Estimated by a model fitted to DFT

3C-SiC [F-43m], Ge_Si substitution paired with a H_i interstitial
functional: ML-predicted HSE06
Fermi-level-dependent binding energy at the valence band's top: 0.13 eV

wurtzite GaN, Br on N's site next to La on Ga's site
functional: ML-estimated HSE06
charge-conserving binding energy for Br_N(0) + La_Ga(0) → Br_N–La_Ga(0): 0.24 eV